These calculated values have been blurred a little, so none is exact

Crystal  Space group  Case  Functional  Remark  Result
wurtzite aluminum nitride  P6₃mc, no. 186  Si substitutional on Al adjacent to a Ca substitutional on Al  approximate HSE  at or just beyond a band edge in HSE06  trap depth Ec − Et (0/2-) -0.04 eV
monoclinic hafnium oxide  -  Ta substitutional on Hf adjacent to an Al substitutional on Hf  approximate HSE  -  trap level Et − Ev (+/0) -0.03 eV
wurtzite gallium nitride  -  Be substitutional on Ga adjacent to a Be substitutional on Ga  approximate HSE  -  trap level Et − Ev (-/2-) 1.28 eV
monoclinic zirconia  P2₁/c, no. 14  Nb substitutional on Zr adjacent to a F substitutional on O  approximate HSE  -  association energy (Fermi level at the host's own trapped hole's level, energy released on pairing) -0.2 eV
rutile tin dioxide  -  F substitutional on O adjacent to a F substitutional on O  approximate HSE  -  association energy (F_O• + F_O• -> (F_O–F_O)••, energy released on pairing) -0.27 eV
corundum (alumina)  -  Al-site vacancy adjacent to a Zn substitutional on Al  approximate HSE  Zn_Al–v_Al can rearrange into a lower defect; v_Al can rearrange into a lower defect  association energy (Zn_Al′ + V_Al′′ -> (Zn_Al–V_Al)′′′, energy released on pairing) -0.21 eV
BeO  P63mc  Co migration by the interstitial mechanism, wurtzite, charge +1, unpaired electrons: 2  approximate HSE  -  (0 0 1) in-plane migration barrier 0.75 eV
anatase TiO2  I41/amd  Y on Ti's site next to Y on Ti's site  approximate HSE  -  association energy (neutral defects, energy released on pairing) 0.52 eV
molybdenite (molybdenum disulfide)  P6₃/mmc, no. 194  Re substitutional on Mo adjacent to a Cl substitutional on S  approximate HSE  -  trap depth Ec − Et (+/0) 0.87 eV
cubic yttrium oxide  Ia3̄, no. 206  Zr substitutional on Y adjacent to a Si substitutional on Y  approximate HSE  -  association energy (Si_Y•• + Zr_Y• -> (Si_Y–Zr_Y)•••, energy released on pairing) -0.21 eV
h-BN  P63/mmc  Si on B's site next to Si on B's site  approximate HSE  Si_B–Si_B(-2) has rearranged away from the named sites  association energy (Si_B′ + Si_B′ -> (Si_B–Si_B)′′, energy released on pairing) 0.33 eV
4H-SiC  P63mc  Cl on C's site next to P on Si's site  approximate HSE  -  trap level Et − Ev (3+/2+) -0.33 eV
rhombohedral LaAlO3  R-3c  F on O's site next to a vacancy of La  approximate HSE  -  trap level Et − Ev (-/2-) 0.07 eV
bixbyite indium oxide  Ia3̄, no. 206  native O interstitial  approximate HSE  -  trap depth Ec − Et (+/0) 1.37 eV
zircon-type hafnium silicate  -  Mn interstitial migration, triply positive, unpaired electrons: 4  approximate r²SCAN  -  migration barrier Em in the [0 0 1] direction 0.71 eV
gallium antimonide-I  -  Sb-site vacancy adjacent to a Si substitutional on Sb  approximate HSE  Si_Sb–v_Sb(-2) can rearrange into a lower defect; the host may rearrange around Si_Sb–v_Sb(-2); Si_Sb–v_Sb can rearrange into a lower defect  trap level Et − Ev (0/2-) 0.53 eV